Machine-learning estimates, not calculations

* P63/mmc La(0001) on R-3m NaYS2(0001): estimated r2SCAN+rVV10 (remark: this method failed a lab check: work of separation) interfacial work of separation 0.7 J m-2
* fcc Cu (100) on top of monoclinic Ba₂ZnO₃ (001): estimated r2SCAN+rVV10 (remark: this method failed a lab check: work of separation) interfacial work of separation 1.1 J m-2
* orthorhombic TlI (010) on top of trigonal CaMg₂Bi₂ (0001): estimated r2SCAN+rVV10 interfacial work of separation 0.4 J m-2
* Im-3m Ta(110) on P212121 Rb2S5(001): estimated r2SCAN+rVV10 (remark: this method failed a lab check: work of separation) interfacial work of separation 4 J m-2
* rhombohedral Bi (01-12) on top of trirutile MgTa₂O₆ (100): estimated r2SCAN+rVV10 (remark: this method failed a lab check: work of separation) interfacial work of separation 0.3 J m-2
* FeB-type ZrGe (001) on top of tetragonal Ti₅Te₄ (100): estimated r2SCAN+rVV10 interfacial work of separation 1.1 J m-2
* Pm-3m BaMoO3(100) on R-3m MgCN2(01-12): estimated r2SCAN+rVV10 (remark: this method failed a lab check: work of separation) interfacial work of separation 0.9 J m-2
* monoclinic NiPS₃ (001) on top of trigonal CaI₂ (0001): estimated r2SCAN+rVV10 interfacial work of separation 0.2 J m-2
* cubic AgBr (111) on top of orthorhombic Ta₃N₅ (001): estimated r2SCAN+rVV10 interfacial work of separation 1.1 J m-2
* C2/c Cu6Sn5(001) on Pm-3m TiRu(110): estimated r2SCAN+rVV10 interfacial work of separation 3 J m-2
* Pnma TiB(210) on P63/mmc Lu(10-10): estimated r2SCAN+rVV10 interfacial work of separation 3 J m-2
* β′-TaRu (101) on top of CdSb-type ZnAs (010): estimated r2SCAN+rVV10 (remark: this method failed a lab check: work of separation) interfacial work of separation 2.6 J m-2
* cubic LaSe (100) on top of γ′-Cu₃Al (021): estimated r2SCAN+rVV10 interfacial work of separation 1.9 J m-2
* P-6m2 NbN(10-12) on Fm-3m Rh(100): estimated r2SCAN+rVV10 interfacial work of separation 5.1 J m-2
* AgMg (110) bonded to SrVO₃ (110): estimated r2SCAN+rVV10 (remark: this method has passed no lab check, and failed one on pairs that react) interfacial work of separation 1.2 J m-2
* orthorhombic RuB₂ (110) on top of fcc Pt (100): estimated r2SCAN+rVV10 interfacial work of separation 4.6 J m-2